Estimates for ideal, clean interfaces

Compound & Theory & Remark & Interface separation energy [J m⁻²] \\
\hline
ZrSi$_2$(021)/ScGe(010) interface & ML-predicted r2SCAN+rVV10 & - & 2 \\
TiAl$_3$(112)/PtS(112) interface & ML-predicted r2SCAN+rVV10 & this method failed a lab check: work of separation & 2.68 \\